Neural-network predictions.

Crystal; Symmetry; Functional; ρ·λ [×10⁻¹⁶ Ω m²]
Sc2NaAs; No. 194; ML-r²SCAN; 32.0
NdAu2In; No. 225; ML-r²SCAN; 13.0
MgZn6Ga8; No. 148; ML-r²SCAN; 12.1
Ge2AuSn4; No. 166; ML-r²SCAN; 16.6
La3Ir4Sn2; Immm; ML-r²SCAN; 22.3
Ta8Al12NiIr4Pd6; No. 164; ML-r²SCAN; 29.9
Ir5CuGa4; No. 123; ML-r²SCAN; 16.5
MgPd4Sn3; Immm; ML-r²SCAN; 14.5
V4ZnGeAs2; No. 187; ML-r²SCAN; 38.6
Au3B2; No. 167; ML-r²SCAN; 17.5
YAuGa5; No. 123; ML-r²SCAN; 12.6
La3PS2; No. 71; ML-r2SCAN+rVV10; 16.5
CsZnTl4; No. 63; ML-r²SCAN; 24.3
Zn5AgGePtRh3; No. 10; ML-r²SCAN; 15.5
Ca2ScCo; No. 160; ML-r2SCAN+rVV10; 34.0
Sr2Pd3In5; No. 72; ML-r²SCAN; 21.8